Surrogate-model predictions

Within estimated r²SCAN+rVV10, platinum diselenide (0001) (P-3m1) on a Sr2Ru3O10(100) (C2/m) substrate is found to have an interfacial work of separation of 0.37 J/m².
terbium nitride (100) (Fm-3m) on a neodymium metaborate (10-1) (C2/c) substrate was studied in estimated r²SCAN+rVV10, where its interfacial work of separation equals 1.29 J/m².
Within estimated r²SCAN+rVV10, P63/mmc Dy(10-11) on Cmcm Zr3AlN(001) is found to have an interfacial work of separation of 2.6 J/m².
Im-3m Na(110) on P42/nmc HfO2(100) was studied in estimated r²SCAN+rVV10 (remark: this method failed a lab check: work of separation), where its interfacial work of separation equals 0.72 J/m².
Fd-3m LaRh2(111) on Fm-3m Cu(111) was studied in estimated r²SCAN+rVV10, where its interfacial work of separation equals 2.65 J/m².
PtTe(0001) (R-3m) on a niobium nitride (10-10) (P-6m2) substrate was studied in estimated r²SCAN+rVV10, where its interfacial work of separation equals 0.51 J/m².
Within estimated r²SCAN+rVV10, tantalum disulfide (0001) (P63/mmc) on a tellurium(10-10) (P3121) substrate (remark: this method failed a lab check: work of separation) is found to have an interfacial work of separation of 0.38 J/m².
Within estimated r²SCAN+rVV10, cadmium(0001) (P63/mmc) on a molybdenum diselenide (0001) (P63/mmc) substrate (remark: this method failed a lab check: work of separation) is found to have an interfacial work of separation of 0.48 J/m².
Within estimated r²SCAN+rVV10, copper(100) (Fm-3m) on a KErS2(0001) (R-3m) substrate (remark: this method failed a lab check: work of separation) is found to have an interfacial work of separation of 0.36 J/m².
Within estimated r²SCAN+rVV10, Nb3Au(100) (Pm-3n) on a niobium diantimonide (20-1) (C2/m) substrate is found to have an interfacial work of separation of 2.75 J/m².
a rhodium(111)/bismuth oxide (−101) stack was studied in estimated r²SCAN+rVV10 (remark: this method failed a lab check: a work of adhesion's change between two substrates), where its interfacial work of separation equals 1.15 J/m².
a palladium(111)/tantalum monoboride (101) stack was studied in estimated r²SCAN+rVV10 (remark: this method has passed no lab check, and failed one on pairs that react), where its interfacial work of separation equals 4.61 J/m².
tantalum phosphide (103) (I41md) on a platinum diselenide (0001) (P-3m1) substrate was studied in estimated r²SCAN+rVV10, where its interfacial work of separation equals 0.54 J/m².
Within estimated r²SCAN+rVV10, SrZn2As2(10-11) (P-3m1) on a magnesium iodide (01-11) (P-3m1) substrate is found to have an interfacial work of separation of 0.51 J/m².
Within estimated r²SCAN+rVV10, Pm(0001) (P63/mmc) on a Cr5B3(112) (I4/mcm) substrate is found to have an interfacial work of separation of 3.75 J/m².
Within estimated r²SCAN+rVV10, CuAu(101) (P4/mmm) on a rubidium calcium fluoride (100) (Pm-3m) substrate (remark: this method failed a lab check: work of separation) is found to have an interfacial work of separation of 0.54 J/m².
Zr9S2(001) (I41/amd) on a tetrapalladium sulfide (001) (P-421c) substrate was studied in estimated r²SCAN+rVV10, where its interfacial work of separation equals 5.13 J/m².
tantalum nitride (100) (Fm-3m) on a praseodymium oxybromide (001) (P4/nmm) substrate was studied in estimated r²SCAN+rVV10 (remark: this method failed a lab check: work of separation), where its interfacial work of separation equals 0.45 J/m².
Within estimated r²SCAN+rVV10, hafnium(0001) (P63/mmc) on an aluminum antimonide (111)A (F-43m) substrate (remark: this method failed a lab check: work of separation) is found to have an interfacial work of separation of 2.52 J/m².
barium metaplumbate (100) (Imma) on a Ba4Ta2O9(10-10) (P63/m) substrate was studied in estimated r²SCAN+rVV10, where its interfacial work of separation equals 0.67 J/m².
cobalt digermanide (111) (Cmce) on a rhodium(100) (Fm-3m) substrate was studied in estimated r²SCAN+rVV10, where its interfacial work of separation equals 4.48 J/m².
potassium hydride (110) (Fm-3m) on a potassium selenide (110) (Fm-3m) substrate was studied in estimated r²SCAN+rVV10, where its interfacial work of separation equals 0.55 J/m².
Within estimated r²SCAN+rVV10, zinc fluoride (101) (P42/mnm) on a zinc tungstate (110) (P2/c) substrate is found to have an interfacial work of separation of 0.9 J/m².
chrome carbide (001) (Pnma) on a RbLuO2(0001) (R-3m) substrate was studied in estimated r²SCAN+rVV10 (remark: this method failed a lab check: work of separation), where its interfacial work of separation equals 0.55 J/m².